Calculated results with some random noise added

Crystal & Space group & System & Method & Remark & Result \\
\hline
cubic scandia & - & pair made of a Zr-on-Sc substitution and a F-on-O substitution & approximate HSE06 & - & ε(+/0) − Ev 5.24 eV \\
Ga2O3 & C2/m & Mn migration by the interstitial mechanism, β-phase, charge +3, unpaired electrons: 4 & approximate r2SCAN & - & migration energy barrier along the [0 1 0] direction 0.6 eV \\
cubic boron arsenide & F-43m, no. 216 & pair made of the B vacancy and a Be-on-B substitution & approximate HSE06 & - & Ec − ε(0/-) 1.36 eV \\
3C-silicon carbide & - & pair made of a H interstitial and a B-on-C substitution & approximate HSE06 & - & ε(+/0) − Ev -0.09 eV \\
monoclinic ZrO2 & P21/c & Si on Zr's site next to interstitial F & approximate HSE06 & Si_Zr–F_i can rearrange into a lower defect; the host may rearrange around Si_Zr–F_i(+2); F_i(+1) can rearrange into a lower defect; F_i can rearrange into a lower defect & binding energy (Si_Zr⁺ + F_i⁺ ⇌ (Si_Zr-F_i)²⁺, positive means attraction) 0.43 eV \\
bulk 2H-tungsten diselenide & - & interstitial Sb (Sb_i) diffusion, net charge 0, unpaired electrons: 1 & approximate HSE06 & r2SCAN's barrier changed by -0.13 eV from the smaller supercell to the larger, so it may not be converged in the cell's size & migration energy barrier Em parallel to the (0 0 1) plane 0.69 eV \\
alpha-aluminum oxide & - & pair made of a La-on-Al substitution and a La-on-Al substitution & approximate HSE06 & - & binding energy (La_Al⁺ + La_Al⁺ ⇌ (La_Al-La_Al)²⁺, positive means attraction) 0.29 eV \\
hafnia & Pca21, no. 29 & pair made of a Zr-on-Hf substitution and a Ta-on-Hf substitution & approximate HSE06 & - & ε(0/-) − Ev 5.37 eV \\
aluminum nitride & - & pair made of a H interstitial and the N vacancy & approximate HSE06 & - & binding energy (V_N⁺ + H_i⁻ ⇌ (V_N-H_i)⁰, positive means attraction) 1.21 eV \\
α-quartz silicon dioxide & - & pair made of a N-on-O substitution and a Ga-on-Si substitution & approximate HSE06 & - & ε(0/-) − Ev 2.49 eV \\
Cu2O & Pn-3m & H migration by the interstitial mechanism, cuprite, charge +1 & approximate r2SCAN & - & Em (3D) 0.08 eV \\
HfZrO4 & Pc & C on O's site next to Si on Hf's site, an ordered alloy & approximate HSE06 & the host may rearrange around C_O–Si_Hf(+6); C_O–Si_Hf(+6) may not be converged & ε(6+/4+) − Ev 2.11 eV \\